Estimates for ideal, clean interfaces

[ML-predicted r2SCAN+rVV10] film of F-43m GaP(111)A on Fm-3m ThO₂(111): ideal work of separation = 1.27 J m-2
[ML-predicted r2SCAN+rVV10] Pm-3n Mo3Si(100) on I4/mcm Nb5Ge3(110): ideal work of separation = 4.61 J m-2